Surrogate-model predictions

Im-3m Mo(110) on Pnnm RuAs2(101) | ML-predicted r2SCAN+rVV10 (remark: this method failed a lab check: work of separation) | work of separation: 3.9 J/m²
Pnma FeB(210) on P6/mmm VB2(10-11) | ML-predicted r2SCAN+rVV10 | work of separation: 3.5 J/m²